Output of a DFT surrogate for materials that may not exist (not calculations):

* Sm16WZn7As32 in I-42m, No. 121: ML-r2SCAN+rVV10 modulus of elasticity 112 GPa